Estimates, from a fitted model

# ML-estimated longitudinal sound velocity [km/s]
Ba1 Si1 Sr1 | 3.54
Eu1 I3 | 2.30
B1 Cl4 Rb1 | 2.62
K1 O3 Re1 S1 (P2₁/c) | 3.07
YCo2Bi2Ni | 3.82
Zr₀.₃Hf₀.₇Br₂.₈₇ | 2.64
Mg3Sc2Si3O12 | 8.8
Fe₄W₄.₇₅Mo₀.₂₅ | 5.1
LuNi₀.₉₉Se₀.₀₁Sb | 4.45
Al1 Se2 Yb1 | 3.72
Pd₂.₉₉Y₀.₀₁Sb₁.₃₁Cd₀.₆₉ | 4.06
Ca1 H6 O7 W1 | 4.40
Ge₀.₉₂Bi₀.₀₈Te | 3.19
Sb8Pb2S7 | 3.20
Br7 Gd4 Ge2 K3 | 3.22
Sc2 Se3 | 4.57
Cu₂.₅Ag₀.₅SbSe₄ | 3.85
Cr6 S8 Sm1 | 5.3
LuNi₀.₈₅Co₀.₁₅Sb | 4.45
Al2 C3 N6 Ti6 Zr6 | 8.0
N1 P1 Sr3 | 5.2
La3 Na1 P10 Sn1 Zn9 | 4.90
In2 P4 Sr3 | 4.53
Cl4 Na2 Ni1 | 4.01